Machine-learning estimates for materials that may not exist (not simulated directly)

crystal  symmetry  system  method  remark  result
Pd<sub>2</sub>B contact to Si(111)  -  -  ML-r²SCAN  -  interface energy -0.06 J/m²
monoclinic Zr<sub>3</sub>Sc<sub>2</sub>Sb<sub>4</sub>Ir<sub>3</sub>Au<sub>2</sub>  Cm  -  ML-r²SCAN  -  plasma frequency 2.17 eV
amorphous Ag<sub>53</sub>Se<sub>35</sub>Sc<sub>12</sub>  -  -  ML-r2SCAN+rVV10  a learned potential made the glass  density 7.05 g/cm³
triclinic scandium zirconate  P1  -  ML-r²SCAN  -  hole mass 6.6 m_e
cubic IrInAs  F-43m  (100) surface plane  an ML model of the study of adsorption in HSE06+D4 (starting from r2SCAN's structures)  -  adsorption energy of S by HSE06+D4 -1.01 eV
AcH<sub>2</sub>(111)/SiSe<sub>2</sub>(100) contact  -  -  ML-r2SCAN+rVV10 with HSE06 band edges  this method failed a lab check  electron barrier 0.36 eV
Nb<sub>3</sub>Au<sub>2</sub> contact to GaSb(110)  -  -  ML-r2SCAN with HSE06 band edges  this method failed a lab check  electron barrier 0.36 eV
tetragonal Ti<sub>2</sub>VCu<sub>3</sub>NiPd  P4/m  -  ML-r²SCAN  -  estimated band gap 0.00 eV
β-In<sub>0.5</sub>Ga<sub>1.5</sub>O<sub>3</sub>/β-AlGaO<sub>3</sub> heterojunction, (−201) orientation, at the in-plane lattice constant of β-Al<sub>0.25</sub>In<sub>0.5</sub>Ga<sub>1.25</sub>O<sub>3</sub>  -  -  an ML model of a dielectric-dependent hybrid + spin-orbit coupling  this method failed a lab check  electron barrier from the first layer into the second 0.78 eV
cubic iridium  Fm-3m  dilute Ge dopant  ML-r²SCAN  -  heat of solution from its element 0.46 eV
AuAl<sub>2</sub>(111)/SnSe monolayer  -  -  ML-r2SCAN+rVV10  -  unrelaxed work of separation 1.16 J/m²
monoclinic Rb<sub>2</sub>GeS<sub>3</sub>  C2/m  manganese on the germanium site, optimal growth conditions for forming the defect  ML-r2SCAN with HSE06 band edges  further charges may be stable  formation energy with Fermi level in mid gap 0.62 eV
tetragonal ZrPt<sub>7</sub>Ge<sub>2</sub>  I4/mmm  (110) surface plane  ML-r²SCAN  -  adsorption energy of OH by r2SCAN -0.40 eV
Au7InAl2  I4/mmm  -  ML-r²SCAN  -  bulk modulus 123 GPa
cubic Ag<sub>3</sub>Sn<sub>2</sub>Hf<sub>3</sub>P<sub>6</sub>  I-43m  silver-site vacancy  ML-r2SCAN with HSE06 band edges  further charges may be stable  transition level above valence band (0/-1) 0.03 eV
Nb<sub>2</sub>CS<sub>2</sub>/HfSe<sub>2</sub> monolayer  -  -  ML-r2SCAN+rVV10  -  unrelaxed work of separation 0.28 J/m²
orthorhombic CuPdSbSe<sub>3</sub>  P2<sub>1</sub>2<sub>1</sub>2<sub>1</sub>  Pd<sub>i</sub> migration, ion charge: 1, path: the easiest  ML-r2SCAN on a learned potential's paths  -  migration barrier 0.54 eV
monoclinic Tm<sub>21</sub>Hg<sub>2</sub>Te<sub>10</sub>P<sub>9</sub>S<sub>18</sub>  C2/c  sulfur-site vacancy  ML-HSE06  further charges may be stable; 4f levels left out  transition level above valence band (0/-1) 1.36 eV
tetragonal ZrPd<sub>9</sub>Te<sub>2</sub>  P4/mmm  (104) surface plane  ML-r²SCAN  -  work function 4.66 eV
amorphous SiO<sub>2</sub>-B<sub>2</sub>O<sub>3</sub>-P<sub>2</sub>O<sub>5</sub> (molar ratio 82.4:10:7.6)  -  -  ML-r2SCAN with HSE06's shift  a learned potential made the glass; this method failed a lab check  estimated Tauc gap 8.01 eV
cubic Ti<sub>11</sub>W<sub>5</sub>  Pm-3m  titanium vacancy diffusion, path: the easiest  ML-r2SCAN on a learned potential's paths  -  migration barrier 0.51 eV
amorphous Al<sub>2</sub>O<sub>3</sub>-HfO<sub>2</sub>-SiO<sub>2</sub> (molar ratio 40.8:31:28.2)  -  -  ML-r2SCAN+rVV10  a learned potential made the glass  Young's modulus 132 GPa
triclinic LiSr<sub>2</sub>NbP<sub>3</sub>F  P1  -  ML-r²SCAN  -  estimated band gap 0.92 eV
triclinic Ca<sub>3</sub>InTi<sub>2</sub>Si<sub>3</sub>O<sub>14</sub>F  P-1  (122) surface plane  ML-r²SCAN  -  surface energy 0.96 J/m²
In<sub>0.5625</sub>Al<sub>0.0625</sub>Ga<sub>0.375</sub>As/GaSb heterojunction, (001) orientation, at the in-plane lattice constant of InP  -  -  ML-HSE06 + spin-orbit coupling  this method failed a lab check  hole barrier from the first layer into the second -0.86 eV
trigonal Er<sub>3</sub>B<sub>5</sub>O<sub>12</sub>  P-3m1  -  ML-r2SCANh  without LO-TO splitting  highest zone-center phonon frequency 1254 cm⁻¹
amorphous ZnO-WO<sub>3</sub>-GeO<sub>2</sub>-Ga<sub>2</sub>O<sub>3</sub> (molar ratio 52.8:34.2:9.3:3.6)  -  -  ML-r2SCAN+rVV10  a learned potential made the glass  Young's modulus 57 GPa
β-zirconium nitride bromide  -  scandium on the zirconium site, optimal growth conditions for forming the defect  ML-r2SCAN+rVV10 with HSE06 band edges  further charges may be stable  formation energy with Fermi level in mid gap 0.92 eV
orthorhombic Sb<sub>2</sub>Si<sub>2</sub>O<sub>7</sub>  Fdd2  (001) surface plane  ML-r²SCAN  -  ionization potential 6.04 eV
orthorhombic Au<sub>4</sub>Zn  Cmmm  -  ML-r²SCAN  -  shear modulus 19.8 GPa
rhombohedral Sn<sub>2</sub>Ir<sub>3</sub>O<sub>8</sub>  R3m  -  ML-HSEsol  -  formation energy -0.99 eV per atom
amorphous Ti50Si34La16 oxynitride with 11% N  -  -  an ML model of a learned potential  -  density 4.08 g/cm³